# ML estimates for known or invented materials (not calculations)

Q: What does ML-r2SCAN meta-GGA give for the Mg-Mn-Pt compound Mg$_4$Mn$_2$Pt$_5$ (space group P2/m)?
A: The imaginary part of the dielectric constant due to interband transitions at 0.5 eV is 86.

Q: What does ML-r2SCAN meta-GGA give for Sc5Mg24 (space group I-43m)?
A: The imaginary part of the dielectric constant due to interband transitions at 0.5 eV is 131.

Task: estimate the ML-r2SCAN meta-GGA result for gallium niobium selenide (GaNbSe) (space group C2/m).
Answer: imaginary part of the dielectric constant due to interband transitions at 0.5 eV 21

Q: What does ML-r2SCAN meta-GGA give for ZrIr6Ga5 (space group Cmmm)?
A: The imaginary part of the dielectric constant due to interband transitions at 0.5 eV is 35.

Q: What does ML-r2SCAN meta-GGA give for AgNi$_{36}$In$_9$MgSb$_4$ (space group Cmmm)?
A: The imaginary part of the dielectric constant due to interband transitions at 0.5 eV is 87.

Task: estimate the ML-r2SCAN meta-GGA result for InNb$_6$Ta$_2$Te$_2$Se$_{10}$ (space group P2$_1$/m).
Answer: imaginary part of the dielectric constant due to interband transitions at 0.5 eV 14

Q: What does ML-r2SCAN meta-GGA give for the Y-Pd-Al compound YPdAl$_3$ (space group Pnma)?
A: The imaginary part of the dielectric constant due to interband transitions at 0.5 eV is 56.

Task: estimate the ML-r2SCAN meta-GGA result for the Mg-Rh-Sn compound Mg$_3$Rh$_3$Sn (space group R-3m).
Answer: imaginary part of the dielectric constant due to interband transitions at 0.5 eV 22

Task: estimate the ML-r2SCAN meta-GGA result for zirconium aluminum silicide (Zr$_2$AlSi) (space group Amm2).
Answer: imaginary part of the dielectric constant due to interband transitions at 0.5 eV 26

Task: estimate the ML-r2SCAN meta-GGA result for the Sc-Ru-Zn compound ScRu$_4$Zn$_3$ (space group I4/mmm).
Answer: imaginary part of the dielectric constant due to interband transitions at 0.5 eV 89

Task: estimate the ML-r2SCAN+U result for YCu3Ti4O12 (space group Pn-3).
Answer: imaginary part of the dielectric constant due to interband transitions at 0.5 eV 1.5

Task: estimate the ML-r2SCAN meta-GGA result for the Ba-Pt-Al compound BaPt$_4$Al$_6$ (space group P-6m2).
Answer: imaginary part of the dielectric constant due to interband transitions at 0.5 eV 82

Task: estimate the ML-r2SCAN meta-GGA result for the Y-Pd-Sn compound Y$_4$PdSn$_3$ (space group P4/mmm).
Answer: imaginary part of the dielectric constant due to interband transitions at 0.5 eV 51

Task: estimate the ML-r2SCAN meta-GGA result for the Sr-Au-Fe-Al compound Sr$_2$Au$_4$Fe$_3$Al (space group P-4m2).
Answer: imaginary part of the dielectric constant due to interband transitions at 0.5 eV 73

Q: What does ML-r2SCAN meta-GGA give for the La-Ti-Al-Zn compound La$_{12}$Ti$_3$Al$_4$Zn$_5$ (space group C2/c)?
A: The imaginary part of the dielectric constant due to interband transitions at 0.5 eV is 76.

Task: estimate the ML-r2SCAN meta-GGA result for MgIr2Zn2Ga2 (space group R-3m).
Answer: imaginary part of the dielectric constant due to interband transitions at 0.5 eV 30

Q: What does ML-r2SCAN meta-GGA give for the La-Rh-Mg compound LaRhMg$_6$ (space group P4/mmm)?
A: The imaginary part of the dielectric constant due to interband transitions at 0.5 eV is 87.

Q: What does ML-r2SCAN meta-GGA give for NiTiPdS4 (space group Imma)?
A: The imaginary part of the dielectric constant due to interband transitions at 0.5 eV is 36.

Task: estimate the ML-r2SCAN+rVV10 result for barium gallium silver fluoride (Ba$_9$Ga$_3$Ag$_2$F$_6$) (space group R-3m).
Answer: imaginary part of the dielectric constant due to interband transitions at 0.5 eV 16

Q: What does ML-r2SCAN+rVV10 give for YLa$_{14}$Sr$_6$Sb$_9$S$_6$O$_3$ (space group I4/mmm)?
A: The imaginary part of the dielectric constant due to interband transitions at 0.5 eV is 31.

Task: estimate the ML-r2SCAN meta-GGA result for the Ti-Cu-Zn compound TiCu$_6$Zn (space group I-4m2).
Answer: imaginary part of the dielectric constant due to interband transitions at 0.5 eV 47

Q: What does ML-r2SCAN+rVV10 give for TaVSe4 (space group P-6m2)?
A: The imaginary part of the dielectric constant due to interband transitions at 0.5 eV is 4.1.

Task: estimate the ML-r2SCAN meta-GGA result for F$_2$Zn$_2$Si$_3$ (space group Cmcm).
Answer: imaginary part of the dielectric constant due to interband transitions at 0.5 eV 4.2

Q: What does ML-r2SCAN+rVV10 give for La$_3$BaSbTe$_3$ (space group P4/mmm)?
A: The imaginary part of the dielectric constant due to interband transitions at 0.5 eV is 8.

Task: estimate the ML-r2SCAN meta-GGA result for the Sc-Mg-Ni compound ScMgNi (space group P-62m).
Answer: imaginary part of the dielectric constant due to interband transitions at 0.5 eV 94

Q: What does ML-r2SCAN meta-GGA give for nickel iridium selenide (NiIr$_2$Se$_4$) (space group Fd-3m)?
A: The imaginary part of the dielectric constant due to interband transitions at 0.5 eV is 45.

Task: estimate the ML-r2SCAN meta-GGA result for ScNb3Sb2 (space group I4mm).
Answer: imaginary part of the dielectric constant due to interband transitions at 0.5 eV 57

Task: estimate the ML-r2SCAN meta-GGA result for TaHRhPt (space group Pmmm).
Answer: imaginary part of the dielectric constant due to interband transitions at 0.5 eV 28

Q: What does ML-r2SCAN meta-GGA give for yttrium iridium germanide (YIr$_2$Ge$_2$) (space group I4/mmm)?
A: The imaginary part of the dielectric constant due to interband transitions at 0.5 eV is 23.

Task: estimate the ML-r2SCAN meta-GGA result for yttrium tin hafnium nitride (Y$_4$SnHfN) (space group Cmcm).
Answer: imaginary part of the dielectric constant due to interband transitions at 0.5 eV 40

Task: estimate the ML-r2SCAN meta-GGA result for Ti$_2$SiCo (space group Fm-3m).
Answer: imaginary part of the dielectric constant due to interband transitions at 0.5 eV 50

Task: estimate the ML-r2SCAN meta-GGA result for the Ni-Ag-Ga compound NiAgGa$_2$ (space group P-3m1).
Answer: imaginary part of the dielectric constant due to interband transitions at 0.5 eV 34